Surrogate-model predictions

| Formula | Method | Remark | Interfacial work of separation [J/m^2] |
|---|---|---|---|
| Mg-terminated KMgF3(001)–Ag(001) interface | ML-predicted r2SCAN+rVV10 | this method failed a lab check: a work of adhesion's change between two substrates | 0.47 |
| cubic Fe(110)/D0a TaNi3(010) | ML-predicted r2SCAN+rVV10 | - | 4.56 |
| L12 ThRh3(100)/body-centered tetragonal In(101) | ML-predicted r2SCAN+rVV10 | - | 3.82 |
| cubic NdSe(100)/η′-Cu6Sn5(110) | ML-predicted r2SCAN+rVV10 | - | 1.43 |
| trigonal Ti2O(0001)/tetragonal Ga2Te5(121) | ML-predicted r2SCAN+rVV10 | this method failed a lab check: work of separation | 3.19 |
| Ta2O5(110)–Pt(001) interface | ML-predicted r2SCAN+rVV10 | this method failed a lab check: a work of adhesion's change between two substrates | 1.2 |
| hexagonal V2AlC(0001)/tetragonal MoO2(101) | ML-predicted r2SCAN+rVV10 | - | 4.25 |
| hexagonal Ta3AlC2(0001)/cuprite Cu2O(111) | ML-predicted r2SCAN+rVV10 | this method failed a lab check: work of separation | 3.73 |
| Fd-3m YRh2(111) on R-3c Ti2O3(0001) | ML-predicted r2SCAN+rVV10 | - | 3.29 |
| fcc Cu(100)/CsCl-type PrHg(110) | ML-predicted r2SCAN+rVV10 | - | 2.42 |
| cubic InSb(110)/orthorhombic LaScO3(001) | ML-predicted r2SCAN+rVV10 | - | 0.78 |
| Pm-3m Ti3AlC(110) on Pm-3m NiAl(110) | ML-predicted r2SCAN+rVV10 | - | 3.98 |
| Cmcm CaAg(010) on Fm-3m Li2S(110) | ML-predicted r2SCAN+rVV10 | this method failed a lab check: work of separation | 0.8 |
| orthorhombic TiGe2(111)/orthorhombic Ti6Ge5(110) | ML-predicted r2SCAN+rVV10 | - | 3.22 |
| Im-3m Fe(110) on Pbam PbZrO3(001) | ML-predicted r2SCAN+rVV10 | this method failed a lab check: work of separation | 1.47 |
| rock-salt HoS(100)/cubic LiCl(100) | ML-predicted r2SCAN+rVV10 | this method failed a lab check: work of separation | 0.51 |
| antiperovskite K3OI(110)/rhombohedral RbHoO2(10-14) | ML-predicted r2SCAN+rVV10 | - | 0.29 |
| Fm-3m LiH(100) on Pm-3m BaSnO3(110) | ML-predicted r2SCAN+rVV10 | - | 0.93 |
| P42/mnm CoGa3(001) on Fm-3m Ni(100) | ML-predicted r2SCAN+rVV10 | - | 3.79 |
| MoB2(10−14)–Cd(0001) interface | ML-predicted r2SCAN+rVV10 | this method has passed no lab check, and failed one on pairs that react | 1.75 |
| cubic Ca(111)/cubic Ir(110) | ML-predicted r2SCAN+rVV10 | - | 3.79 |
| fcc Rh(111)/monoclinic MoO2(10-1) | ML-predicted r2SCAN+rVV10 | - | 2.32 |
| cubic YZn(110)/orthorhombic IrGe(101) | ML-predicted r2SCAN+rVV10 | - | 3.16 |
| R-3m PtCoO2(0001) on P4/mmm TiAlN2(001) [rock salt (100)] | ML-predicted r2SCAN+rVV10 | - | 5.11 |
| P63/mmc InSe(0001) on P42/mnm MgH2(101) | ML-predicted r2SCAN+rVV10 | - | 0.21 |
| P-31m Ta2N(11-2-1) on Fm-3m Co2MnSn(110) | ML-predicted r2SCAN+rVV10 | - | 3.83 |
| rhombohedral Ti8C5(01-12)/tetragonal Cu2HgSiTe4(001) | ML-predicted r2SCAN+rVV10 | this method failed a lab check: work of separation | 2.01 |
| rhombohedral Zr3O(0001)/body-centered tetragonal In(101) | ML-predicted r2SCAN+rVV10 | - | 3.01 |
| orthorhombic BaPdS2(110)/monoclinic Ga2O3(100) | ML-predicted r2SCAN+rVV10 | - | 0.59 |
| tetragonal K2HgO2(001)/orthorhombic HfGeTe4(010) | ML-predicted r2SCAN+rVV10 | - | 0.24 |
| hexagonal Zr5Al3C(10-10)/tetragonal Si3Ge(210) [diamond structure (310)] | ML-predicted r2SCAN+rVV10 | this method failed a lab check: work of separation | 3.13 |
| cubic MgAu(110)/cubic FeNi3(110) | ML-predicted r2SCAN+rVV10 | - | 2.82 |